# Approximate values from a learned model for known or invented materials

Ti3TaC4 [Pm-3m] was studied in ML-r²SCAN, where its equivalent Debye temperature for the first phonon frequency moment equals 828 K.
Within ML-r2SCAN+rVV10, the LaAlO₃ (100) (Pm-3m)/LaOF (100) (P4/nmm) interface, fit 3 is found to have an interface dipole potential of 1.3 eV.
SrMo2O4 [P1] was studied in ML-r²SCAN, where its equivalent Debye temperature for the first phonon frequency moment equals 635 K.
Within ML-r²SCAN, O₁₃RaSi₄TcV [P-1] is found to have a conduction-band effective mass along c of 10 m₀.